Surrogate-model predictions

compound  functional  ideal work of separation [J m-2]
P6/mmm HfB2(10-11) on Pmmn Ag3Sn(021)  ML-estimated r2SCAN+rVV10  2.1